ML estimates for possibly hypothetical materials.

We ran ML-r2SCAN+rVV10 with HSE06 band edges on CuZn(110) on KMgF3(110) (cubic perovskite structure) and found that its n-type Schottky barrier height is 3.46 eV.

We ran ML-r2SCAN+rVV10 on Si-terminated lanthanum oxyorthosilicate (010) covered by silver(001) (remark: this method failed a lab check) and found that its W$_{sep}$ is 0.67 J m-2.